Values estimated by a neural network for possibly hypothetical materials (not simulated directly).

We ran ML-r2SCAN+rVV10 on Rb₆MgAg₃SnPd (R3̄m, rhombohedral) and found that its bulk modulus is 13.3 GPa. When the (110) face of CsCr₂Te₄ (Fd3̄m, cubic) is calculated with ML-r²SCAN, the surface energy is 0.33 J m-2. When Rb2HfF6 (P-3m1) is calculated with ML-r2SCAN+U, the ΔHf is -3.69 eV atom⁻¹. When paired V-on-Cd and Cd-on-V antisites in CdV₂O₆ (C2/m, monoclinic) (charge: 0) is calculated with ML-r²SCAN, the formation energy of a pair of neighbouring anti-site defects is 2.81 eV. When the junction between GaAs₀.₂₅P₀.₇₅ and AlAs₀.₈₇₅P₀.₁₂₅ grown on GaAs(110) is calculated with ML-HSE06 + SOC (remark: this method failed a lab check), the Ec(AlAs₀.₈₇₅P₀.₁₂₅) - Ec(GaAs₀.₂₅P₀.₇₅) is -0.11 eV. When the junction between Sr₀.₅Pb₀.₅TiO₃ and Ba₀.₅Sr₀.₅TiO₃ grown on Ba₀.₅Pb₀.₅TiO₃(001) is calculated with an ML model of a dielectric-dependent hybrid + SOC (remark: this method failed a lab check), the Ec(Ba₀.₅Sr₀.₅TiO₃) - Ec(Sr₀.₅Pb₀.₅TiO₃) is -0.06 eV. We ran ML-r²SCAN on Cs4SrCd3Ga4P8 (P-1) and found that its shear elastic modulus is 21.1 GPa. We ran ML-r²SCAN on a TiPt₈/Si(111) stack and found that its interfacial energy σ is -1.77 J m-2. When PtSi on H-terminated diamond(110) is calculated with ML-r²SCAN, the interfacial energy σ is 0.40 J m-2. When glassy B₀.₃₈Si₀.₃₇Ca₀.₂₅O₁.₅₆ is calculated with ML-r2SCAN+rVV10 (remark: a learned potential made the glass), the energy of formation is -2.93 eV atom⁻¹. When Fm-3m Th(111) on P21/m MoTe2(001) is calculated with ML-r2SCAN+rVV10 (remark: this method failed a lab check), the work per unit area to separate the interface into two free surfaces is 1.54 J m-2. We ran ML-r2SCAN+rVV10 on Pt(111) on a GaP(110) substrate (remark: this method failed a lab check) and found that its work per unit area to separate the interface into two free surfaces is 2.77 J m-2.